Surrogate-model predictions

{"compound": "3C-SiC", "system": "Mg substituting C and migrating via a C vacancy, q = -2", "method": "estimated r2SCAN", "migration barrier [eV]": 4.83}
{"compound": "LaAlO3", "system": "+5 state of N interstitial, rhombohedral", "method": "ML-estimated r2SCAN", "activation energy for migration [eV]": 2.14}
{"compound": "ZrO2", "space_group": "P21/c", "system": "N migration by the interstitial mechanism, monoclinic, charge -1", "method": "ML-predicted HSE06", "migration barrier [eV]": 2.14}
{"compound": "polar orthorhombic HfO2", "system": "interstitial C atom in charge state +2", "method": "estimated HSE06", "migration enthalpy [eV]": 1.14}
{"compound": "C", "system": "Ni_C–V_C complex in the 0 charge state, diamond-cubic", "method": "estimated r2SCAN", "energy barrier for diffusion (excluding formation) [eV]": 7.44}
{"compound": "SnO2", "space_group": "P42/mnm", "system": "Co_i [+1], rutile", "method": "ML-predicted r2SCAN", "hopping barrier for long-range diffusion [eV]": 0.51}
{"compound": "BN", "system": "Be interstitial in charge state 0, hexagonal", "method": "estimated r2SCAN", "migration energy [eV]": 0.4}
{"compound": "CoSi2", "space_group": "Fm-3m", "system": "Cr on Co moving with a neighbouring V_Co, fluorite-type", "method": "ML-predicted r2SCAN", "activation energy for migration [eV]": 2.57}
{"compound": "zinc-blende CdTe", "system": "Nb interstitial with charge +3", "method": "surrogate r2SCAN", "long-range migration barrier [eV]": 1.18}
{"compound": "Nb", "space_group": "Im-3m", "system": "B(i), bcc", "method": "surrogate r2SCAN", "long-range migration barrier [eV]": 0.91}
{"compound": "SnO", "space_group": "P4/nmm", "system": "interstitial Mn atom in the +2 charge state, tetragonal", "method": "estimated r2SCAN", "migration barrier [eV]": 0.62}
{"compound": "ZnTe", "system": "diffusing C interstitials, q = 0, zinc-blende", "method": "estimated HSE06", "activation energy for migration [eV]": 0.78}
{"compound": "LiTaO3", "space_group": "R3c", "system": "As_O bound to a nearest-neighbour O vacancy in charge state -1, rhombohedral", "method": "estimated HSE06", "hopping barrier for long-range diffusion [eV]": 3.7}
{"compound": "InP", "space_group": "F-43m", "system": "mobile interstitial Pd carrying total charge +1, zinc-blende", "method": "ML-HSE06", "migration barrier [eV]": 0.47}
{"compound": "Si3N4", "space_group": "P63/m", "system": "Mn interstitial in the +1 charge state, β-phase", "method": "surrogate HSE06", "migration barrier [eV]": 0.19}
{"compound": "ZnS", "space_group": "F-43m", "system": "W migration by the vacancy mechanism, zinc-blende, on Zn's site, paired with a vacancy of Zn, charge 0", "method": "ML-predicted r2SCAN", "migration barrier [eV]": 1.87}
{"compound": "BeO", "space_group": "P63mc", "system": "mobile interstitial Mo, q = +3, wurtzite", "method": "surrogate r2SCAN", "migration barrier [eV]": 2.24}
{"compound": "rock-salt TaC", "system": "Ge(Ta) diffusing via V(Ta)", "method": "ML-r2SCAN", "long-range migration barrier [eV]": 4.43}
{"compound": "Y3Al5O12", "system": "mobile interstitial Nb [+1], garnet", "method": "ML-predicted HSE06", "migration barrier [eV]": 1.01}
{"compound": "GaN", "system": "vacancy-mediated Cl_N (V_N partner) in the +3 charge state, wurtzite", "method": "ML-predicted HSE06", "diffusion barrier [eV]": 4.02}
{"compound": "NiSi", "space_group": "Pnma", "system": "hydrogen hopping via vacancies, orthorhombic, on Ni's site, paired with a vacancy of Ni", "method": "ML-predicted r2SCAN", "diffusion barrier [eV]": 1.56}
{"compound": "BAs", "space_group": "F-43m", "system": "silicon migration by the interstitial mechanism, zinc-blende, charge 0", "method": "ML-r2SCAN", "rate-limiting migration barrier [eV]": 1.16}
{"compound": "Ge", "space_group": "Fd-3m", "system": "interstitial cobalt diffusion, diamond-cubic, charge +2", "method": "ML-predicted r2SCAN", "migration energy [eV]": 0.37}
{"compound": "wurtzite AlN", "system": "Ti_int in the +1 charge state", "method": "ML-r2SCAN", "diffusion barrier [eV]": 1.84}